# Output of a DFT surrogate

GaCr$_{2}$V$_{4}$ (R$\bar{3}$m, no. 166) / ML-DFT (r2SCAN) / bulk over shear modulus 1.70
GaMn$_{2}$Si (P2$_{1}$, no. 4) / ML-DFT (r2SCAN) / elastic constant (C44) 78.1 GPa
Bi$_{3}$Sc$_{3}$Ba$_{6}$Te$_{10}$O$_{5}$ (C2, no. 5) / ML-r²SCAN+rVV10 shifted to the HSE06 gap / refractive index at 589 nm (along c) 3.36
Y4Zn4CoSnRh3 (Cmmm) / ML-DFT (r2SCAN) / Debye temperature 289 K
AlGa$_{3}$P$_{4}$ (P6$_{3}$mc, no. 186), at a temperature of 300 K / ML-r²SCAN+rVV10 / median speed (heat carriers) 3.27 km/s
In$_{2}$LiCsTe$_{2}$S$_{2}$ (I$\bar{4}$m2, no. 119) / ML-r²SCAN+rVV10 / volume 31.4 Å³/atom
Y$_{6}$Mn$_{3}$Fe$_{6}$Si$_{4}$Sn$_{7}$ (P2$_{1}$/m, no. 11) / ML-DFT (r2SCAN) / magnon bandwidth 270 meV
AlCaPd$_{2}$ (Fm$\bar{3}$m, no. 225) / ML-DFT (r2SCAN) / vibrational free energy (200 K) -1.8 meV/atom
Y$_{2}$BaS$_{4}$ (Cmcm, no. 63) / ML-r²SCAN+rVV10 / volume 25.5 Å³/atom
V16Si7CO56 (R-3), at 300 K / ML-DFT (r2SCAN) / heat capacity weighted anharmonic linewidth percent of frequency 3.26
ZnSnO3 (R3c), Cl on O's site / ML-hybrid DFT (HSE06) (remark: further charges may be stable) / transition level below conduction band (+1/0) 0.01 eV
MnSr$_{2}$O$_{3}$ (C2/c, no. 15) / ML-r²SCAN+U and HSE06 / birefringence 0.033
NbCu$_{2}$Si$_{6}$ (C222, no. 21) / ML-DFT (r2SCAN) / states at Fermi level 0.282 per eV per atom
PdZnCuF$_{6}$ (P$\bar{3}$1c, no. 163) / ML-r²SCAN and HSE06 / strongest infrared line's intensity 767 km/mol
PtInCu$_{2}$Pd$_{2}$Hf$_{2}$ (P$\bar{4}$m2, no. 115) / ML-DFT (r2SCAN) / permittivity at 633 nm (ε1) -3.0
GeAl2Te2Se2 (Cccm), at 300 K / ML-r²SCAN+rVV10 / lattice thermal conductivity in 100 nm grains 1.23 W/(m K)
Ra$_{3}$O$_{2}$Br$_{2}$ (C2/m, no. 12) / ML-r²SCAN+rVV10 shifted to the HSE06 gap / onset of direct absorption at 1 per μm 3.80 eV
Mg5ZrZn6 (Cmmm) / ML-DFT (r2SCAN) / unscreened plasma energy of free electrons 4.57 eV
Ba$_{7}$Ge$_{3}$N$_{2}$ (Cmmm, no. 65) / ML-DFT (r2SCAN) / resistivity times mean free path 132 ×10⁻¹⁶ Ω m²
Co4NiSi3 (P-1) / ML-DFT (r2SCAN) / states at the Fermi level 0.360 per eV per atom
CsKP2S8 (P21) / ML-r²SCAN+rVV10 and r²SCAN / highest polar longitudinal frequency 666 cm-1
Ga$_{3}$NaRb$_{2}$Br$_{12}$ (R$\bar{3}$m, no. 166) / ML-r²SCAN shifted to the HSE06 gap / birefringence at 589 nm 0.0118
ZnBa$_{2}$Se$_{3}$(0 0 1) surface (Pnma, no. 62), from the bulk band edges / ML-r²SCAN+rVV10 / electron affinity 2.39 eV
La$_{2}$Zn$_{2}$O$_{2}$S$_{3}$ (C2, no. 5), at a temperature of 300 K / ML-DFT (r2SCAN) / median lifetime (heat carriers) 12.1 ps